orthorhombic Sr5B3Ge2 (Cmcm, no. 63) | ML-r²SCAN | ε_2^inter(1 eV): 11.5
NbPd2Pt2 (C2/m) | ML-r²SCAN | ε_2^inter(1 eV): 43.3